Machine-learning estimates for known or invented materials:

[ML-GW (G0W0 from r2SCAN)] Mg5C9 [Pcca]: estimated band gap = 2.74 eV